Estimates, from a fitted model

# ML-estimated volume per atom [Å^3]; ML-estimated energy of formation [eV per atom]; ML-estimated polycrystalline bulk modulus [GPa]; ML-estimated melting point [kelvin]; ML-estimated linear thermal expansion coefficient [10⁻⁶/K]
RbNd$_2$Cl$_5$ 29.2 -2.41 26.1 978 26.5
hexagonal SmIrGe (P$\bar{6}$2m) 19.16 -0.93 136 1954 10.6
Sr$_2$Mn$_3$P$_4$H$_2$S$_{16}$ 21.4 -0.87 33.6 1051 14.0
Tl2CoGeSe4 25.8 -0.39 29.2 934 13.1
Al$_2$B$_2$PbO$_6$F$_2$ 13.30 -2.91 77 1448 3.9
Nb$_2$Ca$_2$Mo$_4$O$_{15}$ 11.88 -2.58 138 1659 8.3
KBaBi$_3$F$_{12}$ 15.60 -2.80 46.0 944 20.7
Mn$_4$Ge$_7$ 14.87 -0.09 91 1023 18.1